Learned estimates of DFT results for real and hypothetical materials (not first-principles results)

compound; space group; theory; result
HfC/Cd2SeTe(110) metal-semiconductor junction; -; ML-r2SCAN meta-GGA; interface energy 0.80 J m⁻²
monoclinic C6H18I4N2Pb(1 0 0) slab; P21/c, #14; ML-r2SCAN+rVV10; surface energy per unit area 0.16 J m⁻²
Mg24Al15AsN32; P1; ML-r2SCAN meta-GGA; elastic shear modulus 91 GPa
tetragonal Li12Na3KSi4O16; I4/m, #87; ML-r2SCAN meta-GGA; ε_elec from r2SCAN 2.54